formula  symmetry  functional  result
RbScSiO4  Pna21  ML-r2SCAN meta-GGA  F_vib including zero-point energy at 200 K 59 meV atom⁻¹
ZrMnSi  #189  ML-DFT (PBEsol)  energy of the lowest non-ferromagnetic order relative to the ferromagnetic state -4 meV per magnetic atom
TlBiBr₆  #163  ML-r²SCAN+U+rVV10 shifted to the HSE06 gap  Δn(λ → ∞) 0.03
MgHgS₂  #115  ML-r2SCAN meta-GGA  electron effective mass m_e* along the c direction 0.21 mₑ